# Machine-learning estimates for known or invented materials (not first-principles results)

ML-r²SCAN+rVV10 predicts that the Re(0001)/InP(110) interface has a shortest interfacial contact distance of 2.36 Å.
ML-r²SCAN+rVV10 predicts that I4/mmm Hf3Te2(001) on Cmce Ga(100) has a shortest interfacial contact distance of 3.25 Å.
ML-r²SCAN+rVV10 predicts that the TiSi(001)/Sr2Ta2O7(010) interface has a shortest interfacial contact distance of 1.93 Å.
ML-r²SCAN+rVV10 gives Pca21 HfO2(100) on F-43m HfPdSn(110) a shortest interfacial contact distance of 2.03 Å.
ML-r²SCAN+rVV10 predicts that the InN(10-10)/Cu2O(111) interface, fit 2 has a shortest interfacial contact distance of 1.90 Å.
ML-r²SCAN+rVV10 gives P6422 TaSi2(0001) on P4/mmm CoPt(100) a shortest interfacial contact distance of 2.35 Å.
ML-r²SCAN+rVV10 gives Pm-3m NbIr3(100) on Cmce BaSiN2(010) a shortest interfacial contact distance of 2.94 Å.
ML-r²SCAN+rVV10 gives the Sb2Te(0001)/CaZn2As2(10-11) interface a shortest interfacial contact distance of 2.82 Å.